Estimated by a model fitted to DFT

m-HfO<sub>2</sub>, vacancy–O defect pair (Vac<sub>Hf</sub>–O<sub>i</sub>) by ML-HSE06 hybrid DFT (remark: shallow levels aren't counted) => charge-state transition level (4-/6-) referenced to the VBM 3.42 eV
monoclinic ZrO<sub>2</sub>, C–Na defect pair (C<sub>Zr</sub>–Na<sub>Zr</sub>) by ML-predicted HSE06 hybrid DFT (remark: shallow levels aren't counted) => charge-state transition level (1-/3-) referenced to the VBM 1.88 eV